Output of a DFT surrogate for materials that may not exist

When monoclinic ZrTl₆Te₃O₁₈ (No. 9) is calculated with ML-DFT-r2SCAN, the high-frequency dielectric constant ε_∞ is 5.40.
When CsK4CuAs2 (P63/mmc) is calculated with ML-DFT-r2SCAN, the r2SCAN-calculated ε_inf is 5.74.
We ran ML-r2SCANh on BaPd2Te4 (P21/m) and found that its high-frequency dielectric constant ε_∞ is 12.3.
When monoclinic AgCuPO₄ (No. 14) is calculated with ML-DFT-HSE06, the high-frequency dielectric constant ε_∞ is 3.51.